Approximate values from a learned model for materials that may not exist (not first-principles results).

Crystal	Symmetry	Case	Method	Result
tetragonal HfO2(001)/cubic CdSe(110) stack	-	-	ML-r2SCAN+rVV10 with HSE06 band edges	valence band discontinuity ΔEv (positive if higher in HfO2) -2.54 eV
AlB4	No. 58	migration of the B vacancy, path: the easiest	ML-r2SCAN on a learned potential's paths	migration barrier 1.11 eV
CoHSbO3·H2O	No. 29	-	ML-HSE	estimated energy gap 3.95 eV
rhodium	No. 225	Zn as a dilute alloying solute	ML-r²SCAN	heat of solution with respect to the pure elemental solute -0.59 eV